Machine-learning estimates, not calculations

hexagonal Nb₂GaC(0001) deposited on hexagonal Hf₃Al₃C₅(0001) / estimated r2SCAN+rVV10 / work of separation 3.44 J/m2
cubic Ta(110) deposited on cubic TaIr₃(110) / estimated r2SCAN+rVV10 / work of separation 6.01 J/m2
Cmcm ScGe(111) on P63/mmc C(0001) / estimated r2SCAN+rVV10 / work of separation 0.31 J/m2
cubic Ca₂Ta₂O₇(110) deposited on cubic CdSe(110) / estimated r2SCAN+rVV10 / work of separation 0.42 J/m2
I4/mcm W2B(211) on F-43m CuI(110) / estimated r2SCAN+rVV10 (remark: this method failed a lab check: work of separation) / work of separation 1.64 J/m2
hexagonal Ti₂GaC(0001) deposited on rhombohedral RbTmO₂(101̄4) / estimated r2SCAN+rVV10 (remark: this method failed a lab check: work of separation) / work of separation 1.89 J/m2
I4/mcm Hf2Si(211) on I4/mcm Co2B(110) / estimated r2SCAN+rVV10 / work of separation 4.74 J/m2
Ga(010) on Ti-ended PbTiO3(100) (tetragonal perovskite structure) / estimated r2SCAN+rVV10 (remark: this method failed a lab check: a work of adhesion's change between two substrates) / work of separation 0.85 J/m2
SiC(111)A (F4̄3m) deposited on hexagonal Zr₂N₂S(0001) / estimated r2SCAN+rVV10 / work of separation 4.1 J/m2
orthorhombic Cr₃C(001) deposited on tetragonal CuGaSe₂(101) / estimated r2SCAN+rVV10 (remark: this method failed a lab check: work of separation) / work of separation 2.8 J/m2
interface between Al(111) and Nb₂O₅(111) / estimated r2SCAN+rVV10 (remark: this method failed a lab check: a work of adhesion's change between two substrates) / work of separation 1.1 J/m2
tetragonal TiSb₂(110) deposited on tetragonal Hf₂Si(001) / estimated r2SCAN+rVV10 / work of separation 2.94 J/m2